These notes report only estimates from a machine-learned model of what the named methods would give, not calculations or measurements. Some random noise has been added.

Applied to the Ru(0001)/YVO4(110) (zircon structure) boundary decorated with 0.12 ML of N (remark: this method failed a lab check: a work of adhesion's change between two substrates), ML-r2SCAN+rVV10 gives the work of separation (relaxed, with the impurity staying on whichever surface gives the lower energy) as 0.93 J/m².
When Al(001) on Mg-ended cubic perovskite-type KMgF3(001) with 6.4e14 Mn atoms per square centimetre trapped beneath the film (remark: this method failed a lab check: a work of adhesion's change between two substrates) is treated with ML-r2SCAN+rVV10, the relaxed interfacial work of separation is about 0.8 J/m².
Evaluating the separation energy per unit area (after relaxation, impurity kept on the side that minimizes the energy) for a layer of Pb(111) on a substrate of baddeleyite-type ZrO2(-111) with an amount of Ti equivalent to 1.42 ML sandwiched between them (remark: this method failed a lab check: a work of adhesion's change between two substrates) with ML-r2SCAN+rVV10 gives 2.23 J/m2.
With exchange and correlation described by ML-r2SCAN, the work of adhesion (energy per area to part the interface into relaxed surfaces, leaving the impurity where the energy is lower) for the W(110)/anti-CdI2-type Nb2C(0001) interface with 8.3 O atoms per square nanometre (remark: not checked against measurements) is 1.7 J/m².
For the relaxed work of separation (cost per unit area of detaching the film, with the impurity on the more favourable face) of Ru(0001) deposited over Ti at a dose of 4.6e14 cm^-2 on baddeleyite-type HfO2(-111) (remark: this method failed a lab check: a work of adhesion's change between two substrates), ML-r2SCAN+rVV10 yields about 1.9 J/m2.
Note that the ML-r2SCAN relaxed work of separation (impurity left on the energetically preferred surface) for the interface between Pb(111) and B-ended VB2(0001) (aluminium diboride structure) containing N impurities at 1.4e15 cm⁻² (remark: not checked against measurements) is 0.04 J/m².
Using ML-r2SCAN, we find that the relaxed work of adhesion for a layer of Tl(0001) on a substrate of TaN-ended TaN(11-21) (ε-TaN structure) with 11.4 atoms of Ti per square nanometre sandwiched between them (remark: not checked against measurements) is about 2.0 J/m2.
Turning to Bi(0001) bonded to MoN-ended δ-MoN-type MoN(11-20) with an amount of N equivalent to 1.86 ML in between (remark: not checked against measurements), the ML-r2SCAN work of adhesion (energy per area to part the interface into relaxed surfaces, leaving the impurity where the energy is lower) amounts to 0.1 J/m2.
Within ML-r2SCAN+rVV10, the relaxed separation work for Co(0001) on X1 oxyorthosilicate-type La2SiO5(100) with 4.8 H atoms per square nanometre between them (remark: this method failed a lab check: a work of adhesion's change between two substrates) comes to 0.9 J/m².
The ML-r2SCAN value of the relaxed separation work (lower of the values for leaving the impurity on the film or on the substrate) for the TiAl(101)/AlF3(01-12) (rhombohedral trifluoride structure) boundary decorated with Ti at an areal density of 6.9 nm^-2 (remark: not checked against measurements) is 1.1 J/m2.
Note that the ML-r2SCAN work of separation for Pt(111)/Al2SiO5(001) (andalusite structure) with 4.1 atoms of S per square nanometre between film and substrate (remark: not checked against measurements) is 0.3 J/m².
We report the ML-r2SCAN+rVV10 relaxed interfacial work of separation for the Sn(100)-on-B-type pentoxide-type Ta2O5(100) interface carrying P impurities at 6.6e14 cm⁻² (remark: this method failed a lab check: a work of adhesion's change between two substrates) as 0.51 J/m².
